The numbers that follow are not calculations or measurements: all are machine-learned estimates of what the specified method would give. Some random noise has been added.

With exchange and correlation described by surrogate HSE06, the neutral complex binding energy for substitutional Ca and a single Pt interstitial in adjacent positions in the germanium lattice is about 2.27 eV.
Based on surrogate HSE06, the defect-pair binding energy (all species neutral, positive for attraction) for an adsorbed Ta atom in the first coordination shell of an extra Mo atom on the monolayer in monolayer WS2 is estimated at about 2.76 eV.
We report the surrogate r2SCAN segregation energy (energy change on moving the dopant from inside the semiconductor to its most stable interface site) for interstitial O at the NbRh3/Si(001) interface (remark: an idealized interface) as -1.0 eV.
In the case of Cu(001) on molybdenum disilicide-type MoSi2(001) with 9.8 N atoms per square nanometre between them (remark: this method has passed no lab check, and failed one on pairs that react), the interfacial work of separation (both surfaces relaxed, impurity retained by the one that binds it more strongly) from surrogate r2SCAN+rVV10 is 2.32 J/m².
For a substitutional Pd atom directly beside one Ru atom in an interstitial position in Ge, we find the surrogate HSE06 binding energy (cost of moving the two defects far apart, all species neutral) to be 1.7 eV.
Note that the surrogate r2SCAN bulk-to-interface segregation energy for interstitial Sc at the interface of Pd5B2 (relaxed from COD 1525620) on Ge(001) (remark: an idealized interface) is -3.04 eV.
What does surrogate r2SCAN give for the relaxed work of adhesion of a layer of Pd(111) on a substrate of CrB-type VB(111) with a sheet density of 5.7e14 Zr atoms per cm² sandwiched between them (remark: not checked against measurements)? about 2.9 J/m².
For Ta-ended aluminium diboride-type TaB2(0001) covered first with Zr impurities at 5.1e14 cm⁻² and then with Pb(001) (remark: this method has passed no lab check, and failed one on pairs that react), the separation energy per unit area (after relaxation, impurity kept on the side that minimizes the energy) at the surrogate r2SCAN+rVV10 level of theory is 3.18 J/m².
